Cr2IrC (R3m), (01-15) surface by ML-r2SCAN → surface energy 2.44 J/m2
Zn5Cu3 (C2/m), (100) face by ML-r2SCAN → surface energy 1.15 J/m2
Ir2VSn (Fm-3m), (110) face by ML-r2SCAN → surface energy 1.36 J/m2
CuMg7In8F40 (P-1), (101) face by ML-r2SCAN → surface energy 0.65 J/m2